Machine-learning estimates, not calculations

surrogate r2SCAN+rVV10 gives hexagonal Na3As(0001) deposited on hexagonal CdSe(0001)A an ideal work of separation (W_sep) of 0.76 J m⁻².

surrogate r2SCAN+rVV10 gives cubic Ti2C(110) deposited on cubic BaF2(110) (remark: this method failed a lab check: work of separation) an ideal work of separation (W_sep) of 1.39 J m⁻².

surrogate r2SCAN+rVV10 gives tetragonal VNi3(001) deposited on trigonal Sm2O2Se(01-11) (remark: this method failed a lab check: work of separation) an ideal work of separation (W_sep) of 2.2 J m⁻².

surrogate r2SCAN+rVV10 gives tetragonal TiSb2(112) deposited on monoclinic TaSe3(001) an ideal work of separation (W_sep) of 0.66 J m⁻².

surrogate r2SCAN+rVV10 gives cubic Fe(110) deposited on hexagonal MoS2(0001) (remark: this method failed a lab check: work of separation) an ideal work of separation (W_sep) of 1.45 J m⁻².

surrogate r2SCAN+rVV10 gives cubic Ag(111) deposited on tetragonal CuAl2(211) an ideal work of separation (W_sep) of 2.11 J m⁻².

surrogate r2SCAN+rVV10 predicts that cubic MgPd(100) deposited on hexagonal GaS(0001) (remark: this method failed a lab check: work of separation) has an ideal work of separation (W_sep) of 1.02 J m⁻².

surrogate r2SCAN+rVV10 predicts that monoclinic YTaO4(010) deposited on hexagonal AlN(0001)A has an ideal work of separation (W_sep) of 1.73 J m⁻².

surrogate r2SCAN+rVV10 gives orthorhombic Ta5B6(010) deposited on tetragonal AgYTe2(001) (remark: this method failed a lab check: work of separation) an ideal work of separation (W_sep) of 1.12 J m⁻².

surrogate r2SCAN+rVV10 predicts that hexagonal NbGe2(0001) deposited on tetragonal Cu2HgSiTe4(110) (remark: this method failed a lab check: work of separation) has an ideal work of separation (W_sep) of 1.23 J m⁻².

surrogate r2SCAN+rVV10 gives tetragonal CuAl2(101) deposited on hexagonal NbN(10-10) an ideal work of separation (W_sep) of 2.33 J m⁻².

surrogate r2SCAN+rVV10 predicts that rhombohedral HgIn(01-12) deposited on cubic GaP(100) (remark: this method failed a lab check: work of separation) has an ideal work of separation (W_sep) of 1.34 J m⁻².